Formula	Symmetry	Functional	Remark	Predicted band gap [eV]
monoclinic Sr2LaMn2AlTe7	P2_1, #4	ML-HSE06 hybrid DFT	-	1.98
CsRb3LaBiO5	P21	ML-HSE06 hybrid DFT	-	3.74
orthorhombic RbAlP	Immm, #71	ML-HSE06 hybrid DFT	-	0.09
rhombohedral RbNdTe2	R-3m, #166	ML-G0W0 with spin-orbit coupling	4f levels left out	2.32